LaIrInN (space group P4/nmm) by ML-r2SCAN => rms Fermi velocity 5.34 ×10⁵ m/s
NbFeRuGe (space group F-43m) by ML-r2SCAN => rms Fermi velocity 3.19 ×10⁵ m/s
CaMgBa2 (space group Fm-3m) by ML-r2SCAN => rms Fermi velocity 3.30 ×10⁵ m/s
Ga4Ru3Ir (space group I4/mmm) by ML-r2SCAN => rms Fermi velocity 6.36 ×10⁵ m/s